Estimated by a model fitted to DFT

formula, space group, case, method, remark, result
silicon, -, "extra, interstitial Fe atom next to an extra, interstitial O atom", ML-predicted HSE06, -, binding energy of the 0 complex 0.43 eV
HfO2, P21/c, "-1 state of N(i), monoclinic", ML-predicted HSE06, -, migration barrier 2.09 eV
zinc-blende ZnS, -, substitutional N on the S site in the first coordination shell of Ti occupying one Zn site, ML-HSE06, shallow levels aren't counted, position of the 0/-1 level above the VBM 2.71 eV
orthorhombic Si2N2O, -, Cd on Si's site next to interstitial Fe, estimated HSE06, -, E_B (neutral) 4.44 eV
CdTe, -, "Be on Cd moving with a neighbouring V_Cd with charge -2, zinc-blende", ML-r2SCAN, -, energy barrier for diffusion (excluding formation) 1.59 eV
low quartz (SiO2), -, substitutional Mg on the Si sublattice paired with a Be atom at an interstitial site, estimated HSE06, -, binding energy (positive if they attract) (Mg_Si(-2) + Be_i(0) → Mg_Si–Be_i(-2)) 0.89 eV
bulk hexagonal BN, -, single Sc atom replacing B adjacent to one O atom in place of a host N atom, ML-HSE06, shallow levels aren't counted, thermodynamic +1/0 level above the valence band 3.57 eV
2H-WS2, P63/mmc, Mg_W-Se_S pair, ML-estimated HSE06, shallow levels aren't counted, ε(0/-1) referenced to the valence band edge 0.39 eV
monoclinic ZrO2, P21/c, O_Zr-F_i pair, surrogate HSE06, -, reaction energy gain for O_Zr(0) + F_i(-1) → O_Zr–F_i(-1) 1.03 eV
"Hf0.5Zr0.5O2 in hafnia's polar orthorhombic form, with Hf and Zr in alternate (001) planes", -, N substituting for O directly beside the Ag-on-Zr substitution, ML-HSE06, -, energy released by the reaction Ag_Zr(-1) + N_O(+5) → Ag_Zr–N_O(+4) 3.11 eV
bixbyite In2O3, -, "diffusing C interstitials, q = +4", estimated r2SCAN, -, rate-limiting migration barrier 1.71 eV
hexagonal La₂O₃, -, "diffusion of interstitial vanadium, 3+ charge state", ML-r²SCAN, -, migration barrier 1.55 eV
YF3, -, "interstitially diffusing Co with charge +1, orthorhombic", ML-estimated r2SCAN, -, energy barrier for diffusion (excluding formation) 1.29 eV
θ-Al2O3, -, complex of the N_O substitutional defect and the Sb-on-Al substitution at nearest-neighbour separation, ML-estimated HSE06, -, fixed-charge binding energy for N_O(0) + Sb_Al(+2) → N_O–Sb_Al(+2) 0.37 eV
zincite (ZnO), -, 1NN complex of the Sn_Zn substitutional defect with Lu substituting for Zn, ML-HSE06, -, pair binding energy at total charge +2 -0.46 eV
rutile GeO2, P42/mnm, single S atom replacing O and a single Cu interstitial on neighbouring sites, ML-estimated HSE06, -, "complex binding energy, S_O(+2) + Cu_i(+2) → S_O–Cu_i(+4) -0.69 eV"